Every entry in this file is a machine-learned estimate of what the listed functional would return, not a calculated or measured result. Some random noise has been added.

Using ML-predicted DFT-HSE06, we find that the Eb for neutral pair from neutral constituents (energy cost of separating the pair) for interstitial Fe next to interstitial Pt in diamond-cubic Ge (Fd-3m) is 0.9 eV.
Checked the ML-predicted DFT-r2SCAN segregation energy (energy change on moving the dopant from inside the semiconductor to its most stable interface site) for one Zn atom in place of a host Ge atom in the interfacial region of Pd$_2$Si/Ge(111) (remark: an idealized interface) and got -1.40 eV.
In the ML-predicted DFT-r2SCAN description of Ge on a host lattice site in the interfacial region of LaZn$_4$/Si(001) (remark: an idealized interface), the segregation energy (best interface site versus semiconductor bulk, negative values favour pile-up) is -0.14 eV.
For a Mn interstitial neighboring interstitial N (Mn_i–N_i) in wurtzite aluminum nitride, the ML-predicted DFT-HSE06 Eb (energy cost of separating the pair) for neutral defects is 4.10 eV.
If you need the binding energy (positive if they attract) (between neutral defects) for interstitial Mn next to interstitial Pt in theta-Al2O3 (C2/m), ML-predicted DFT-HSE06 gives 2.2 eV.
The ML-predicted DFT-HSE06 number for the complex binding energy (neutral pair from neutral constituents, positive if bound) of a Be–Co defect pair (BeSi–CoSi) in diamond cubic silicon is about 0.2 eV.
[ML-predicted DFT-r2SCAN] The relaxed work of separation (impurity left on the energetically preferred surface) for Pb(111)/Al-terminated Ti$_2$AlC(0001) (211 MAX structure) with Si at a coverage of 0.43 ML between film and substrate (remark: not checked against measurements) is 0.8 J/m^2.
Note on the Zn3V cluster in diamond-cubic Ge (Fd-3m) with interstitial Ru attached: sequential binding energy (energy with which the preformed neutral cluster holds one further neutral interstitial) with ML-predicted DFT-HSE06 is 2.4 eV.
The predicted interface segregation energy (referenced to the dopant inside the semiconductor, negative if the best interface site attracts it) for Zn substituting for Si at the boundary between Si(110) and a film of Zn (hcp) (remark: an idealized interface), using ML-predicted DFT-r2SCAN, is -2.11 eV.
ML-predicted DFT-r2SCAN | Te at a site normally held by Si at the junction of Pt$_3$In and Si(110) (remark: an idealized interface) | interfacial dopant segregation energy | -1.9 eV
The predicted complex binding energy for neutral pair from neutral constituents (positive if bound) for the Cu–Pt complex (Cu$_\text{i}$–Pt$_\text{i}$) in silicon-I, using ML-predicted DFT-HSE06, is about 0.59 eV.
The table lists the ML-predicted DFT-HSE06 association energy for neutral pair from neutral constituents (positive = bound) for Zn_Ge–H_i in zincblende SiGe (F-43m, cubic, chemically ordered alloy) as 2.2 eV.
With the ML-predicted DFT-r2SCAN functional, the segregation energy (dopant energy at the best interface site minus that inside the semiconductor) for substitutional Te on the Si site at the NbAl$_3$/Si(001) interface (remark: an idealized interface) works out to -1.2 eV.
For reference, the ML-predicted DFT-r2SCAN interfacial work of separation for the Ru(0001)/C-terminated W$_2$C(110) (ζ-Fe2N structure) boundary decorated with Cl at 6.7 atoms per nm² (remark: not checked against measurements) is 0.7 J/m^2.
The ML-predicted DFT-r2SCAN functional places the dopant segregation energy (positive if the dopant prefers the semiconductor interior to every interface site) for Sb on the Si sublattice at the junction of Sc$_5$Si$_3$ and Si(111) (remark: an idealized interface) at -0.91 eV.
Applied to Sb on a host lattice site at the buried interface of TiAl-covered Si(111) (remark: an idealized interface), ML-predicted DFT-r2SCAN gives the dopant segregation energy as -0.6 eV.
The predicted pair binding energy (positive = bound) for neutral defects for Ti on Si's site next to interstitial Fe in diamond cubic Si (Fd-3m), using ML-predicted DFT-HSE06, is 2.01 eV.
For a system consisting of the complex formed by a Ga atom occupying an In lattice site and a Si atom occupying an In lattice site in indium(III) phosphide (InP), the ML-predicted DFT-HSE06 binding energy of the complex (neutral pair from neutral constituents, > 0 is attractive) is about 0.7 eV.
